| compound | symmetry | case | method | result |
|---|---|---|---|---|
| hexagonal NiMg | No. 194 | (10-10)-oriented surface | ML-RPBE | RPBE adsorption energy of CO -1.47 eV |
| tetragonal CeRh2Ge2 | No. 139 | (112)-oriented surface | an ML model of the study of adsorption in HSE06+D4 (starting from r2SCAN's structures) | E_ads of HCOO (HSE06+D4) -2.63 eV |